Approximate values from a learned model for possibly hypothetical materials (not calculations).

| Compound | Theory | Remark | Mass per unit volume [g/cm^3] |
|---|---|---|---|
| amorphous iron-copper-phosphorus alloy (58 at.% Fe, 19 at.% Cu and 23 at.% P) | ML-r2SCAN | a learned potential made the glass | 7.20 |
| amorphous Hf97Al3 oxynitride with 14% N | ML-r2SCAN+rVV10 | a learned potential made the glass | 9.60 |
| a-Al31.6Bi8.4O60 | ML-r2SCAN+rVV10 | a learned potential made the glass | 4.77 |
| amorphous Ta81Hf19 | ML-r2SCAN | a learned potential made the glass | 15.32 |
| a-Nb23.3In7.4O69.3 | ML-r2SCAN+rVV10 | a learned potential made the glass | 4.80 |
| amorphous Al63P27N10 | ML-r2SCAN | a learned potential made the glass | 3.04 |
| amorphous Ta41Si39Hf20 oxide | ML-r2SCAN+rVV10 | a learned potential made the glass | 5.70 |
| amorphous germanium-antimony-tellurium (10 at.% Ge, 14 at.% Sb and 76 at.% Te) | ML-r2SCAN+rVV10 | a learned potential made the glass | 5.69 |